{"compound": "ZrSnSe₃", "space_group": "R-3, no. 148", "method": "ML-r2SCAN+rVV10", "B_0 [GPa]": 38}
{"compound": "Al₆SiPd₈Au", "space_group": "I4/mmm, no. 139", "method": "ML-r2SCAN", "B_0 [GPa]": 168}
{"compound": "Hf2Co6Ni2AgPt", "space_group": "P63/mmc", "method": "ML-r2SCAN", "B_0 [GPa]": 186}
{"compound": "Hf₄TiC₅", "space_group": "I4/m, no. 87", "method": "ML-r2SCAN", "B_0 [GPa]": 248}